ML estimates for real and hypothetical materials

We ran ML-r2SCAN on Nb2Cu4Bi2N6O3 in P-31m and found that its saturation magnetisation μ_0M_s is 0.009 T.

We ran ML-r2SCAN on CrMoN2 in Pmn21 and found that its real part of the relative permittivity at 633 nm is 10.9.

We ran ML-r2SCAN with spin–orbit coupling on Lu2Te5O13 in P-1 and found that its k-linear spin-splitting coefficient of the valence band is 0.0000 eV Å.

When CaPrRe2GeSbRu2 in P4mm is calculated with ML-r2SCAN, the smallest principal Drude plasma energy ħω_p is 1.44 eV.